| formula | space group | theory | remark | result |
|---|---|---|---|---|
| amorphous 37.5Y2O3–43.8HfO2–18.8In2O3 (mol%) | - | ML-r²SCAN+rVV10 | a learned potential made the glass | E_form -3.3 eV atom⁻¹ |
| Ni5Al2O8 | Immm | ML-r²SCAN+U | - | conduction-band effective mass 2.4 m₀ |